{"formula": "ZrTe₃/diamond (001) stack", "xc": "ML-r²SCAN with HSE06 band edges", "remark": "this method failed a lab check", "n-type barrier height [eV]": 3.92}
{"formula": "junction between CaₓPb₁₋ₓGeO₃ (x = 0.5) and AgNbO₃ on a (001) La₀.₅Bi₀.₅GaO₃ substrate", "xc": "an ML model of a dielectric-dependent hybrid + spin-orbit coupling", "remark": "this method failed a lab check", "band offset VBM(Ca₀.₅Pb₀.₅GeO₃) − VBM(AgNbO₃) [eV]": 0.12}